P19H11CuO2 [Pc] by ML-r²SCAN+rVV10 -> E_form -0.2 eV/atom
interface of In0.625Al0.375As0.9375Sb0.0625 with MgS (substrate: InP(110)) by ML-HSE06 + SOC (remark: this method failed a lab check) -> CBM of MgS relative to In0.625Al0.375As0.9375Sb0.0625 0.6 eV